Approximate values: calculated results with some random noise added.

In the approximate HSE06 + spin-orbit coupling description of AlxGa1−xAs (x = 0.4375)/AlAs1−xPx (x = 0.1875) on a (001) AlP0.75Sb0.25 substrate, the electron barrier from the first layer into the second layer is -0.20 eV.
We report the approximate HSE06 binding energy (energy cost of separating the pair) for (Si_Hf–Cu_i)′ formed from Si_Hf′′ + Cu_i^• for the complex formed by copper at an interstitial site and silicon incorporated on the hafnium sublattice in monoclinic HfO2 (remark: some electrons of Si_Hf(-2) may be the host's own) as 2.49 eV.
Here the n-SBH change for Ga_Ge on the film side of the a-Ti0.33(Si,Ge)0.67/Si0.5Ge0.5 contact (sample 3, site 6, neighbors: 3 Ti + 1 Ge + 2 Si) is given by approximate r2SCAN (VASP, unrelaxed) as 0.01 eV.
The approximate r2SCAN (Ansatz, on a learned potential's structure, mesh ang: 32) data give the average segregation energy per defect for Mo Σ3(110) twist GB with O_i at site 1 as -1.47 eV.
Density functional theory with approximate r2SCAN puts the average segregation energy per defect for a Σ27(115) CSL boundary in copper with an interstitial O atom in void 1 at about -0.5 eV.
For B migration by the vacancy mechanism in InP (F-43m, zinc-blende, on In's site, paired with a vacancy of In, charge -3), we find the approximate HSE06 highest saddle-point energy for solute jumps to be 2.63 eV.
Based on approximate r2SCAN+rVV10 with HSE06 band edges, the hole barrier from the film into the substrate for the hexagonal AlN(10-10)/cubic GeTe(100) heterointerface is estimated at -2.80 eV.
The n-SBH change obtained with approximate HSE06 + spin-orbit coupling for As for Si in plane 4 (site 1, with 4 Si as neighbours) at a contact of amorphous Hf0.50Si0.50 on Si, sample 2 is about -0.4 eV.
Q: What is the approximate HSE06 site energy w.r.t. the main interface site (substituting for Ga, 1st GaAs atomic layer) for Mn in place of Al or Ga at the interface of Al0.25Ga0.75As on GaAs(001) (1.56×10¹⁴ per cm²)? A: about -0.04 eV.
Question: For the complex formed by carbon incorporated on the nitrogen sublattice and carbon incorporated on the boron sublattice in cubic BN, what is the lowest energy found at a separation of 2.99 Å relative to the nearest-neighbor pair (charge state 0) in approximate r2SCAN? Answer: about 1.4 eV.
At the approximate HSE06 level, the binding energy (energy cost of separating the pair) for neutral defects for P on C's site next to a vacancy of C in 4H-SiC (P63mc) is 2.0 eV.
This section concerns scandium substituted for gallium or indium at the interface between In0.5Ga0.5P and the GaAs(001) substrate (1.56×10¹⁴ per cm²), whose segregation energy E_seg from the GaAs interior in approximate r2SCAN is -0.33 eV.
Approximate r2SCAN | the nitrogen–vacancy pair moving on the oxygen sublattice in wurtzite BeO (P63mc, 1- charge state) (remark: At the highest saddle the closed shell isn't the lowest electronic state) | upper bound to the energy barrier for migration in three dimensions | 5.3 eV
For the hole barrier from the first layer into the second layer of In0.0625Al0.9375As/Al0.1875Ga0.8125As on AlP0.8125Sb0.1875(001), approximate HSE06 + spin-orbit coupling yields -0.38 eV.
